Surrogate-model predictions

P6/mmm YCu5(10-10) grown on Pnna BiTaO4(100) by ML-r2SCAN+rVV10 (remark: this method failed a lab check: work of separation) => ideal work of separation (W_sep) 2.69 J m⁻²
Fm-3m Ni(111) on Pnma ThSe2(100) by ML-r2SCAN+rVV10 (remark: this method failed a lab check: work of separation) => ideal work of separation (W_sep) 1.61 J m⁻²
Pm-3m LaCd(100) grown on P-43m Cu3VSe4(100) by ML-r2SCAN+rVV10 (remark: this method failed a lab check: work of separation) => ideal work of separation (W_sep) 2.27 J m⁻²
P-421m BaS3(001) on P4/mmm K2PdCl4(001) by ML-r2SCAN+rVV10 => ideal work of separation (W_sep) 0.21 J m⁻²
Im-3m K(111) grown on R-3m KLaO2(0001) by ML-r2SCAN+rVV10 (remark: this method failed a lab check: work of separation) => ideal work of separation (W_sep) 0.38 J m⁻²
Pm-3m ScRh3(111) on Fd-3m LaRh2(111) by ML-r2SCAN+rVV10 => ideal work of separation (W_sep) 3.56 J m⁻²
Fm-3m Au(100) grown on Pnma SrCO3(001) by ML-r2SCAN+rVV10 (remark: this method failed a lab check: work of separation) => ideal work of separation (W_sep) 0.51 J m⁻²
I4/m Hf5Te4(100) grown on P63/mmc Re(10-11) by ML-r2SCAN+rVV10 => ideal work of separation (W_sep) 2.54 J m⁻²